According to ML-HSE, amorphous Si67La25Ti8 oxynitride with 30% N (remark: a learned potential made the glass) has a predicted band gap (tail states included) of 3.6 eV. At the ML-HSE level, glassy GeAsSe (atomic ratio Ge:As:Se = 39:7:54) (remark: a learned potential made the glass) shows a predicted gap without tail states of 2.0 eV. At the ML-r²SCAN level, glassy Si–Al–Sc–O–N (15.7 at.% Si, 14.1 at.% Al, 9.4 at.% Sc, 48.6 at.% O and 12.1 at.% N) (remark: a learned potential made the glass) shows a predicted band gap (tail states included) of 3.3 eV. At the ML-HSE level, glassy SbTe (atomic ratio Sb:Te = 38:62) (remark: a learned potential made the glass) shows a predicted gap without tail states of 1.2 eV.